{"compound": "MgHgSi2As4", "space_group": "I-4", "method": "ML-r²SCAN shifted to the HSE06 gap", "refractive index at 589 nm (along c)": 4.00}
{"compound": "melt-quenched amorphous Si37C25H38 (ρ = 2.379 g/cm³)", "method": "ML-r²SCAN+rVV10", "remark": "a learned potential made the glass", "mean bond length [Å]": 1.943}
{"compound": "Os3C", "space_group": "R-3m", "method": "ML-r2SCAN", "states at Fermi level [per eV per atom]": 0.569}
{"compound": "ordered Cs0.5Rb0.5CaSb", "space_group": "P4mm", "method": "ML-r²SCAN+rVV10", "electron mass (in the ab plane) [m_e]": 0.37}
{"compound": "Sr4Nb2O9", "space_group": "P63/m", "system": "interstitial H atom (H_i), growth conditions giving the lowest defect formation energy", "method": "ML-r²SCAN with HSE06 band edges", "remark": "further charges may be stable", "formation energy with Fermi level at valence band top (charge -1) [eV]": 5.13}
{"compound": "Mg2Cd2SnSbP4", "space_group": "R3m", "method": "ML-r2SCAN", "colour CIELAB (L*)": 64.6}
{"compound": "FeF", "space_group": "P4/nmm", "method": "ML-r²SCAN+rVV10", "daylight through a 10 nm film [%]": 56.3}
{"compound": "Na2HfIn2RhS6", "space_group": "P1", "method": "ML-r2SCAN", "universal anisotropy index": 0.81}